| compound | theory | remark | φBn [eV] |
|---|---|---|---|
| InGaAs₂ (001) with a ScCu₂Ga overlayer | ML-r²SCAN with HSE06 band edges | this method failed a lab check | -0.36 |